Machine-learning estimates, not calculations

At the surrogate r2SCAN+rVV10 level, a film of cubic ScPt3(100) on cubic ZrRu(111) shows an ideal work of separation of 4.27 J/m².
According to surrogate r2SCAN+rVV10, F-43m SiGe(110) on P42/mnm ZnF2(110) has an ideal work of separation of 1.22 J/m².